Values estimated by a neural network for possibly hypothetical materials:

Compound & Method & Remark & Formation energy [eV/atom] \\
\hline
a-Pb$_{0.52}$Si$_{0.28}$Al$_{0.2}$O$_{1.38}$ & ML-r2SCAN+rVV10 & a learned potential made the glass & -2.29 \\
a-Nb$_{0.53}$W$_{0.29}$Zr$_{0.18}$O$_{2.56}$ & ML-r2SCAN+rVV10 & a learned potential made the glass & -2.74 \\
amorphous silicon yttrium oxynitride (Si$_{0.65}$Y$_{0.35}$O$_{1.491}$N$_{0.223}$) & ML-r2SCAN+rVV10 & a learned potential made the glass & -3.02 \\
a-Si$_{0.43}$Al$_{0.32}$Y$_{0.17}$Sr$_{0.08}$O$_{1.68}$ & ML-r2SCAN+rVV10 & a learned potential made the glass & -3.24 \\
a-TiHfZrO$_{x}$ (Ti:Hf:Zr = 71:19:10) & ML-r2SCAN+rVV10 & a learned potential made the glass & -3.43 \\
amorphous Ca68Ta27Al5 oxide & ML-r2SCAN+rVV10 & a learned potential made the glass & -3.22 \\
Fe$_{0.73}$Si$_{0.16}$W$_{0.11}$ amorphous alloy & ML-r²SCAN & a learned potential made the glass & 0.07 \\
a-Sn$_{0.6}$Ga$_{0.19}$In$_{0.13}$Zn$_{0.08}$O$_{1.76}$ & ML-r2SCAN+rVV10 & a learned potential made the glass & -1.78 \\
a-P$_{0.64}$La$_{0.14}$Ta$_{0.15}$Zr$_{0.07}$O$_{2.33}$ & ML-r2SCAN+rVV10 & a learned potential made the glass & -2.77 \\
Cu$_{0.66}$Ba$_{0.3}$Zr$_{0.04}$ amorphous alloy & ML-r²SCAN & a learned potential made the glass & 0.00 \\
Co$_{0.8}$B$_{0.11}$Mo$_{0.09}$ amorphous alloy & ML-r²SCAN & a learned potential made the glass & 0.13 \\
a-HfSiTiO$_{x}$ (Hf:Si:Ti = 78:18:4) & ML-r2SCAN+rVV10 & a learned potential made the glass & -3.56 \\